Predictions of a model fitted to DFT for possibly hypothetical materials (not first-principles results).

| Formula | Symmetry | Functional | B_0 [GPa] |
|---|---|---|---|
| monoclinic RhGe2 | C2/m, monoclinic | ML-r2SCAN | 139 |
| trigonal Sc2Ir3Ga | P-3m1, trigonal | ML-r2SCAN | 202 |
| tetragonal Gd2Sc2CrFeN4 | I4/mmm, tetragonal | ML-r2SCAN | 158 |
| α-cristobalite gallium phosphate | - | ML-r2SCAN | 22.7 |
| Ca3Nb2GaSb4 | P63/mmc | ML-r2SCAN | 63 |
| tetragonal Ta2IrSi2 | P4/mbm, tetragonal | ML-r2SCAN | 249 |
| tetragonal SrNi4Ge2 | I4/mcm, tetragonal | ML-r2SCAN | 122 |
| triclinic Zn16MoZr15O48 | P1, triclinic | ML-r2SCAN | 175 |
| tetragonal Fe4Ni15Pd | P4/mmm, tetragonal | ML-r2SCAN | 211 |
| monoclinic Ca4Pr3Tl4O12 | C2/m, monoclinic | ML-r2SCAN | 90 |
| monoclinic Y5ZrAs6 | C2/m, monoclinic | ML-r2SCAN | 89 |
| cubic Ac2Eu3TeIr2PbO7 | Pm-3m, cubic | ML-r2SCAN | 116 |